All values below are estimates from a machine-learned model of what the named method would give, not calculations or measurements. Some random noise has been added.

In the ML-predicted HSE06 description of Si (Fd-3m) with a single As atom replacing Si sitting right next to a single Mn atom replacing Si, the neutral-pair binding energy (positive when the pair is more stable than its separate neutral parts) is about 1.8 eV.
Based on ML-predicted HSE06, the pair binding energy for a pair of adjacent defects in germanium comprising the Pt interstitial and one Pt atom in place of a host Ge atom (remark: all defects neutral) is estimated at about 1.4 eV.
Method: ML-predicted HSE06; property: neutral binding energy (referenced to the two isolated neutral defects, positive if pairing is favoured); structure: an interstitial Ru atom and Te at a site normally held by Ge in adjacent positions in the Ge lattice; value: 0.9 eV.
Within the ML-predicted HSE06 approximation, the neutral-pair binding energy (positive when the pair is more stable than its separate neutral parts) for a single Sc atom replacing Si as a nearest neighbour of the Mn interstitial in silicon takes the value about 2.1 eV.
The ML-predicted HSE06 prediction for the pair binding strength (energy by which the neutral pair lies below its separate neutral constituents) of Cr substituting for Ge directly beside an interstitial Au atom in Ge is about 1.2 eV.
In this work, the binding energy (separated minus paired, all defects neutral) for a complex of substitutional Li on the Ge site and a single Nb interstitial at nearest-neighbour separation in SiGe, ordered as zinc blende (the real alloy is random) at the ML-predicted HSE06 level is 3.0 eV.
Turning to SiGe with one Pt atom in place of a host Si atom sitting right next to a single Au atom replacing Ge, the ML-predicted HSE06 pair binding energy (energy of the isolated neutral defects minus that of the neutral pair) amounts to -0.03 eV.
What does ML-predicted HSE06 give for the association energy (energy released on pairing, with all species neutral) of SiGe, ordered as zinc blende (the real alloy is random) with F at an interstitial site sitting right next to the Ta_i defect? about 1.4 eV.
In the case of silicon containing one Co atom in an interstitial position and one Mo atom in an interstitial position as nearest neighbours, the pairing energy (isolated neutral defects minus neutral pair, positive if bound) from ML-predicted HSE06 is 1.4 eV.
What does ML-predicted HSE06 give for the incremental interstitial binding energy of the B_i defect held at the vacancy-centred Ga4V cluster in Ge (remark: all defects neutral)? about 4.51 eV.
The value we adopt for the ML-predicted HSE06 pair dissociation energy (energy needed to split the neutral pair into isolated neutral defects) of an extra Co atom between lattice sites and Ta at a site normally held by Ge on neighbouring sites in SiGe, ordered as zinc blende (the real alloy is random) is 1.17 eV.
[ML-predicted HSE06] The binding energy (energy released when two neutral defects form a neutral pair) for Bi occupying one Si site directly beside one Hf atom in place of a host Si atom in Si (Fd-3m) is about 1.37 eV.
